Estimates, from a fitted model

Columns: ML-estimated transverse sound velocity [m/s]; ML-estimated average volume per atom [Å³]
Ag2S0.97Se0.03 1200, 19.09
Pb2TiO4 1800, 16.24
Zn1.85Mn0.15GeO4 (R-3) 2600, 13.42
Hf0.36Zr5.64CoAs2 3100, 19.39
Mg1.4Pd0.6Si0.44Sn0.55Bi0.01 2900, 19.81
SbF5 (P6_3/mmc) 1900, 15.18
SrCd5N4 2600, 15.52